ML-r2SCAN+rVV10 predicts that a (11-20)-oriented surface of hexagonal ZnCd2F6 [P-6, no. 174] has a surface energy of 0.78 J/m².
ML-r2SCAN+rVV10 with HSE06 band edges gives an InGaAs2(001) (P-4m2) [zincblende (100)]/Ba5Sb4(100) (Cmce) junction a valence band offset (InGaAs2 relative to Ba5Sb4) of -0.10 eV.